Surrogate-model predictions

Crystal & Functional & Remark & Result \\
\hline
cubic SrTl(100) covered by cubic V₃Sn(100) & ML-r2SCAN+rVV10 & - & separation work 2.09 J/m^2 \\
tetragonal Ti₅Se₄(100) covered by hexagonal LiPd(10-11) & ML-r2SCAN+rVV10 & - & separation work 1.35 J/m^2 \\
P63/mmc Be(0001) on C2/m In2Si2O7(110) & ML-r2SCAN+rVV10 & this method failed a lab check: work of separation & separation work 1.35 J/m^2 \\
orthorhombic Pd₇Se₄(110) covered by hexagonal Ta₂AlC(0001) & ML-r2SCAN+rVV10 & - & separation work 4.19 J/m^2 \\
tetragonal LaSF(101) covered by cubic CdS(110) & ML-r2SCAN+rVV10 & - & separation work 0.64 J/m^2 \\
tetragonal WSi₂(110) covered by tetragonal Gd₂BiO₂(101) & ML-r2SCAN+rVV10 & - & separation work 1.66 J/m^2 \\
hexagonal Ru(10-11) covered by cubic Co₂MnSi(110) & ML-r2SCAN+rVV10 & - & separation work 4.86 J/m^2 \\
cubic V₃Si(100) covered by cubic NbN(100) & ML-r2SCAN+rVV10 & - & separation work 3.09 J/m^2 \\
cubic YbHg(110) covered by tetragonal Mo₃B₂(201) & ML-r2SCAN+rVV10 & - & separation work 2.95 J/m^2 \\
cubic GaP(100) covered by tetragonal BaTe₃(001) & ML-r2SCAN+rVV10 & - & separation work 1.56 J/m^2 \\
Rh(001) on CoSi(001) (FeSi structure) & ML-r2SCAN+rVV10 & this method has passed no lab check, and failed one on pairs that react & ideal work of separation (W_sep) 4.41 J/m^2 \\
P63/mmc K3As(0001) on R-3 CaSnO3(0001) & ML-r2SCAN+rVV10 & - & separation work 1.32 J/m^2 \\
orthorhombic Ga(111) covered by cubic YH₂(110) & ML-r2SCAN+rVV10 & - & separation work 1.73 J/m^2 \\
orthorhombic Pt₂Ge₃(100) covered by cubic TiRe(110) & ML-r2SCAN+rVV10 & - & separation work 3.75 J/m^2 \\
cubic HfW₂(111) covered by tetragonal Pt₂Si(101) & ML-r2SCAN+rVV10 & - & separation work 4.36 J/m^2 \\
tetragonal LaOF(100) covered by TiSi₂(010) (Fddd) & ML-r2SCAN+rVV10 & this method failed a lab check: work of separation & separation work 1.03 J/m^2 \\